orthorhombic Y3ScSb2 (Immm, #71), (001) facet by ML-RPBE → DFT-RPBE adsorption energy E_ads of C 2.5 eV
hexagonal Pd (P63/mmc, #194), dilute solid solution of nickel by ML-r²SCAN → ΔH_sol (elemental solute reference) 0.0 eV
ZrTi2Mn3Co2Ni (Imma) by ML-r²SCAN → Drude plasma energy ħΩ_p 2.7 eV
a-Si0.56Te0.44 by ML-r2SCAN+rVV10 (remark: a learned potential made the glass) → formation energy 0.1 eV per atom
PtTiS4 (C2/m) by ML-r2SCAN+rVV10 → formation energy -0.9 eV per atom
orthorhombic Sr2MgBiSb (Cmc21, #36), magnesium-site neodymium by ML-HSE06 (remark: further charges may be stable; 4f levels left out) → (0/+) level relative to the valence band maximum 1.1 eV
fcc Cu, dilute solid solution of germanium by ML-r²SCAN → ΔH_sol (elemental solute reference) 0.1 eV
orthorhombic ScZrC4 (Immm, #71) by ML-r²SCAN → electron-phonon resistivity at 300 K 14 micro-ohm cm
orthorhombic LuTaNb2O9 (Pnma, #62), zinc interstitial defect by an ML model of the study of a defect (r2SCAN, against HSE06's band edges, with one trapped carrier's self-interaction removed) (remark: further charges may be stable) → defect formation energy at mid-gap under the most favorable growth conditions -1.7 eV
amorphous Ga30S70 by ML-HSE06 (remark: a learned potential made the glass) → estimated bandgap without tail states 2.6 eV
monoclinic LaHfCl7 (P21/c, #14), (100) facet by ML-r²SCAN → ionization energy 8.4 eV
trigonal ErTe3Mg2 (P-3m1, #164), neutral magnesium-site vacancy, under magnesium-rich conditions by ML-r²SCAN → formation energy E_f 0.1 eV
In2Ti2O7 (C2/m), In migration by the vacancy mechanism, charge: 3, path: the easiest by ML-r2SCAN on a learned potential's paths → barrier height for migration 1.7 eV
amorphous Ta19Ga8Se37Te36 by ML-r2SCAN+D3 (remark: a learned potential made the glass) → estimated bandgap without tail states 1.3 eV
orthorhombic CaTi4As5 (Immm, #71), (110) facet by an ML model of the study of adsorption in HSE06+D4 (starting from r2SCAN's structures) → energy change on hydrogen adsorption using the HSE06 hybrid functional with Grimme's D4 dispersion -0.1 eV
Ga2Hg3Se6 (F-43m), Hg migration by the vacancy mechanism, charge: 2, path: the easiest by ML-HSE06 on a learned potential's paths → barrier height for migration 0.9 eV
two-layer MgGa2S4 by ML-r2SCAN+rVV10 (remark: this method failed a lab check) → work of adhesion 0.25 J m-2
silica covered by Nb3Tl by ML-r²SCAN (remark: a learned potential made the glass; this method failed a lab check) → metal gate effective work function 4.1 eV
orthorhombic Sb2C3N6O6 (Ibam, #72) by ML-r2SCAN+U → m_h 2.6 m₀
monoclinic Li5RbBr6 (C2/m, #12) by ML-r2SCAN+rVV10 → conduction-band effective mass 0.4 m₀
monoclinic Cs4Tl2Ge2O7 (P21/c, #14), (101) facet by ML-r²SCAN → ionization energy 3.7 eV
a-Si0.45Li0.25Ca0.17Ti0.13O1.455 by ML-r2SCAN+rVV10 (remark: a learned potential made the glass) → elastic modulus 73 GPa
triclinic Tc4Fe3Ga2 (P-1, #2), (01-1) facet by ML-r²SCAN → surface energy γ 2.2 J m-2
hexagonal Al2In3Mo (P-6m2, #187) by ML-r²SCAN → estimated bandgap energy 0.0 eV
K2GeCl6 (Fm-3m) by ML-r2SCAN+rVV10 → conduction-band effective mass 0.5 m₀
orthorhombic Mn6ZnPd29Pt6 (Pmmm, #47), neutral platinum-site vacancy, under platinum-rich conditions by ML-r²SCAN → formation energy E_f 1.3 eV
calcium(100) contact on tetracalcium trialuminate (100) by ML-r2SCAN+rVV10 with HSE06 band edges (remark: this method failed a lab check) → barrier height Φ_Bn 0.3 eV
amorphous SiO2/HfO2 stack with an oxide layer whose cations are 75% boron and 25% barium by ML-r²SCAN (remark: a learned potential made the glass; this method failed a lab check; the HfO2 is largely crystalline) → threshold voltage shift -0.68 V
a-Al0.55Y0.26La0.12Si0.07O1.535 by ML-r2SCAN+rVV10 (remark: a learned potential made the glass) → elastic modulus 112 GPa
tungsten monoboride (001) covered by titanium(10-10), lattice match 2 by ML-r2SCAN+rVV10 (remark: this method failed a lab check) → interfacial work of separation 5.4 J m-2
a-ZrHfAlOxNy (Zr:Hf:Al = 49:43:8, O:N = 89:11) by ML-r2SCAN+rVV10 (remark: a learned potential made the glass) → ρ 7.2 g/cm³
tetragonal Cs3MnCl5 (I4/mcm, #140) by ML-r2SCAN+U+rVV10 → estimated bandgap energy 4.6 eV